{"formula": "YZrNi2Zn", "sg": "Imm2", "xc": "ML-r2SCAN meta-GGA", "G [GPa]": 40.7}
{"formula": "C13H11N3O3", "sg": "Pc", "xc": "ML-r2SCAN+rVV10", "G [GPa]": 5.8}
{"formula": "NaCu2TaSe4", "sg": "P-42m", "xc": "ML-r2SCAN meta-GGA", "G [GPa]": 10.8}
{"formula": "W8RhCu", "sg": "Cmmm", "xc": "ML-r2SCAN meta-GGA", "G [GPa]": 132}